Learned estimates of DFT results for real and hypothetical materials (not calculations):

ML-r²SCAN+rVV10 run on GaSnP2S6 (Cc) finished: average electron effective mass = 1.97 m₀
ML-r²SCAN on a learned potential's paths run on BaMgGe (P63/mmc), Ge hopping between interstitial positions, path: the easiest finished: diffusion energy barrier = 0.78 eV
ML-r²SCAN run on BaMn3P2 (C2/m) finished: predicted band gap = 0.00 eV
ML-r²SCAN+rVV10 run on single-layer bismuth oxyiodide/nickel disilicide (111) finished: work of separation without relaxation = 0.28 J/m2
ML-r²SCAN run on SnFeP (Pnma) (remark: without LO-TO splitting) finished: highest optical phonon frequency at Γ = 363 1/cm
ML-r²SCAN run on Ti2NbMo7Pd6 (P4/mmm) finished: E_f = -0.22 eV atom⁻¹
ML-HSE06 run on BaAgAsS3 (P21/c) finished: predicted band gap = 2.70 eV
ML-r²SCAN run on Mg3TeO2 (Cc) finished: total (electronic + ionic) dielectric constant = 8.3
an ML model of a dielectric-dependent hybrid with spin–orbit coupling run on interface of Sr0.5Pb0.5HfO3 with lead zirconate on BaHf0.75Ge0.25O3(001) (remark: this method failed a lab check) finished: E_v(Sr0.5Pb0.5HfO3) - E_v(PbZrO3) = -0.05 eV
ML-r²SCAN+rVV10 run on (AsO2)SbF6 (Cmmm), (111) facet finished: VBM depth below vacuum = 10.05 eV
ML-r²SCAN+rVV10 run on calcium fluoride (110) covered by niobium diselenide (0001) (remark: this method failed a lab check) finished: separation work = 0.30 J/m2
ML-HSE06 run on MgFe3O4 (P2/m), (10-1) facet, from the bulk band edges finished: VBM depth below vacuum = 4.03 eV
ML-r²SCAN run on NiZnSnO4 (Imma) finished: r2SCAN-BTE orientationally averaged lattice thermal conductivity at 300 K in the isotopically pure limit = 25.0 W/m-K
ML-r²SCAN run on amorphous Ni61Ta28Sr11 oxide (remark: a learned potential made the glass) finished: low-frequency dielectric constant = 14.7
ML-r²SCAN run on amorphous SiO2/HfO2 gate stack with 75% W–25% Dy oxide dipole layer (remark: a learned potential made the glass; this method failed a lab check; the HfO2 is largely crystalline) finished: gate threshold voltage shift = -0.201 V
ML-r²SCAN+rVV10 run on SrS2O6Br2 (P-3) finished: average electron effective mass = 1.30 m₀
ML-r²SCAN run on HfMnSi2Tc4 (Fm-3m) finished: modulus of rigidity (G) = 110 GPa
ML-r²SCAN run on Ac5SnTe4 (I4/m) finished: intrinsic resistivity at 300 K = 28.9 μΩ-cm
ML-BEEF-vdW, on RPBE's structures run on ScIr6Si4 (P-6m2), (11-22) facet finished: adsorption energy ΔE_S calculated with the BEEF-vdW functional = -2.04 eV
ML-r²SCAN run on LiAsSe2 (Cc) finished: total (electronic + ionic) dielectric constant = 17.6
ML-r²SCAN+rVV10 run on monolayer PtSe2 on CuZn(110) finished: work of separation without relaxation = 0.92 J/m2
ML-r²SCAN run on Mg3AlAsAu4 (R-3m) finished: E_f = -0.45 eV atom⁻¹
ML-r²SCAN run on Sr2BrHF2 (P4mm) finished: average electron effective mass = 0.68 m₀
ML-HSE06 with spin–orbit coupling run on interface of silicon with In0.0625Al0.0625Ga0.875As on GaAs(001) (remark: this method failed a lab check) finished: E_v(Si) - E_v(In0.0625Al0.0625Ga0.875As) = -0.09 eV
ML-r²SCAN run on Au4ZnW2 (R-3m) finished: intraband plasma frequency = 5.52 eV
ML-r²SCAN+D3 run on a-Ge26Ga22As10Te42 (remark: a learned potential made the glass) finished: predicted bandgap energy with band tails omitted = 1.20 eV
ML-r²SCAN+rVV10 run on bilayer GaGeS (remark: this method failed a lab check) finished: interfacial work of separation = 0.253 J/m2
ML-r²SCAN run on AuNi electrode on silica (remark: a learned potential made the glass) finished: ideal work of separation with unrelaxed surfaces = 0.13 J/m2
ML-r²SCAN run on TiNb15Ru16Ge12Ir4 (I-43m) finished: modulus of rigidity (G) = 94 GPa
ML-r²SCAN+rVV10 run on iridium triphosphide (100) covered by tantalum monoboride (010) (remark: this method failed a lab check) finished: separation work = 4.20 J/m2
ML-r²SCAN+rVV10 run on Cs3SnBr5 (P4/mbm) finished: hole effective mass m_h* = 0.43 m₀
ML-r²SCAN+rVV10 run on Pt3RhTe8 (C2/m), (20-1) facet finished: work function φ = 4.87 eV